Estimated by a model fitted to DFT

{"formula": "Os(0001) on RuB2(110) (ruthenium diboride structure)", "xc": "ML-predicted r²SCAN+rVV10", "remark": "this method has passed no lab check, and failed one on pairs that react", "ideal work of separation [J m⁻²]": 4.47}
{"formula": "I4/mcm Hf₂Ge(112) grown on Pm3̄m HoHg(111)", "xc": "ML-predicted r²SCAN+rVV10", "ideal work of separation [J m⁻²]": 3.12}
{"formula": "P6₃mc InN(0001)A grown on P6̄2m CaAgAs(0001)", "xc": "ML-predicted r²SCAN+rVV10", "ideal work of separation [J m⁻²]": 1.75}
{"formula": "Pm3̄m ScPt₃(111) grown on P3̄m1 TiTe₂(0001)", "xc": "ML-predicted r²SCAN+rVV10", "ideal work of separation [J m⁻²]": 1.49}
{"formula": "Pm3̄m MgAg(110) grown on P6₃/mmc BaAgSb(101̄2)", "xc": "ML-predicted r²SCAN+rVV10", "remark": "this method failed a lab check: work of separation", "ideal work of separation [J m⁻²]": 1.24}
{"formula": "R-3m MoB2(01-12) on Fd-3m Bi2Ru2O7(111)", "xc": "ML-predicted r²SCAN+rVV10", "ideal work of separation [J m⁻²]": 2.82}
{"formula": "Fd3̄m La₂Zr₂O₇(110) grown on Pnma Bi₂S₃(100)", "xc": "ML-predicted r²SCAN+rVV10", "ideal work of separation [J m⁻²]": 0.61}
{"formula": "P63/mcm Hf5Ge3(10-10) on I4/mcm Ta2B(101)", "xc": "ML-predicted r²SCAN+rVV10", "ideal work of separation [J m⁻²]": 5.19}
{"formula": "Fm3̄m Co₂MnAl(100) grown on P2₁/c Pt₅Se₄(001)", "xc": "ML-predicted r²SCAN+rVV10", "ideal work of separation [J m⁻²]": 2.74}
{"formula": "Im3̄m W(111) grown on Fm3̄m Co(111)", "xc": "ML-predicted r²SCAN+rVV10", "ideal work of separation [J m⁻²]": 5.03}
{"formula": "P4132 Mo3Al2C(100) on Fm-3m NbN(100)", "xc": "ML-predicted r²SCAN+rVV10", "ideal work of separation [J m⁻²]": 3.8}
{"formula": "P4/mmm MnPt(110) grown on Fm3̄m Cu(111)", "xc": "ML-predicted r²SCAN+rVV10", "ideal work of separation [J m⁻²]": 3.34}
{"formula": "Sc(0001) on Hf-ended SrHfO3(010) (orthorhombic perovskite structure)", "xc": "ML-predicted r²SCAN+rVV10", "remark": "this method failed a lab check: a work of adhesion's change between two substrates", "ideal work of separation [J m⁻²]": 1.81}
{"formula": "Pnma TiSi(210) grown on Fm3̄m TbTe(100)", "xc": "ML-predicted r²SCAN+rVV10", "ideal work of separation [J m⁻²]": 1.19}
{"formula": "P21/c MoO2(010) on Pnma GeS(100)", "xc": "ML-predicted r²SCAN+rVV10", "remark": "this method failed a lab check: work of separation", "ideal work of separation [J m⁻²]": 0.34}
{"formula": "Pnma IrSi(101) on Pm-3m YMg(110)", "xc": "ML-predicted r²SCAN+rVV10", "ideal work of separation [J m⁻²]": 3.23}
{"formula": "P-62m Pd2Si(11-21) on P63/mmc V2AlC(0001)", "xc": "ML-predicted r²SCAN+rVV10", "ideal work of separation [J m⁻²]": 4.42}
{"formula": "I4/mmm In(110) grown on Pnma Ni₃B(001)", "xc": "ML-predicted r²SCAN+rVV10", "ideal work of separation [J m⁻²]": 2.86}
{"formula": "P6̄m2 NbN(101̄0) grown on I4/mmm CaO₂(001)", "xc": "ML-predicted r²SCAN+rVV10", "remark": "this method failed a lab check: work of separation", "ideal work of separation [J m⁻²]": 0.67}
{"formula": "Fddd TiGe2(111) on I41md NbAs(001)", "xc": "ML-predicted r²SCAN+rVV10", "ideal work of separation [J m⁻²]": 3.49}
{"formula": "Pa3̄ RuSe₂(100) grown on Pm3̄m SrZrO₃(100)", "xc": "ML-predicted r²SCAN+rVV10", "ideal work of separation [J m⁻²]": 0.73}
{"formula": "Im3̄m K(100) grown on F4̄3m AlP(110)", "xc": "ML-predicted r²SCAN+rVV10", "remark": "this method failed a lab check: work of separation", "ideal work of separation [J m⁻²]": 0.7}
{"formula": "Pm3̄m NbRh₃(100) grown on P3̄m1 SiTe₂(0001)", "xc": "ML-predicted r²SCAN+rVV10", "ideal work of separation [J m⁻²]": 2.81}
{"formula": "Os(0001) on ZnGa2O4(001) (spinel structure)", "xc": "ML-predicted r²SCAN+rVV10", "remark": "this method failed a lab check: a work of adhesion's change between two substrates", "ideal work of separation [J m⁻²]": 1.39}
{"formula": "P4/nmm BiOBr(001) grown on Fm3̄m CaF₂(110)", "xc": "ML-predicted r²SCAN+rVV10", "ideal work of separation [J m⁻²]": 0.23}
{"formula": "P2₁3 ZrOS(110) grown on Fm3̄m HgF₂(110)", "xc": "ML-predicted r²SCAN+rVV10", "ideal work of separation [J m⁻²]": 2.11}
{"formula": "TiN(001) in contact with Sb₂O₃(100)", "xc": "ML-predicted r²SCAN+rVV10", "remark": "this method failed a lab check: a work of adhesion's change between two substrates", "ideal work of separation [J m⁻²]": 0.43}
{"formula": "Fm3̄m TaC(100) grown on Fm3̄m K₂Pt(110)", "xc": "ML-predicted r²SCAN+rVV10", "remark": "this method failed a lab check: work of separation", "ideal work of separation [J m⁻²]": 1.08}
{"formula": "P3̄m1 PtTe₂(0001) grown on Fm3̄m Co₂FeAl(110)", "xc": "ML-predicted r²SCAN+rVV10", "ideal work of separation [J m⁻²]": 1.67}
{"formula": "P6/mmm HfB₂(101̄1) grown on P4₂/mnm MgF₂(100)", "xc": "ML-predicted r²SCAN+rVV10", "remark": "this method failed a lab check: work of separation", "ideal work of separation [J m⁻²]": 1.38}
{"formula": "Fm3̄m Pd(100) grown on Fd3̄m MgAl₂O₄(100)", "xc": "ML-predicted r²SCAN+rVV10", "remark": "this method failed a lab check: work of separation", "ideal work of separation [J m⁻²]": 1.47}
{"formula": "Ti(0001) in contact with TaN-terminated ε-TaN-structured TaN(112̄1)", "xc": "ML-predicted r²SCAN+rVV10", "remark": "this method has passed no lab check, and failed one on pairs that react", "ideal work of separation [J m⁻²]": 4.34}